Machine-learning estimates, not calculations

[ML-predicted r²SCAN+rVV10] tetragonal W5Si3(100) on cubic Cr3Si(100): work of separation (WoS) = 3.54 J/m^2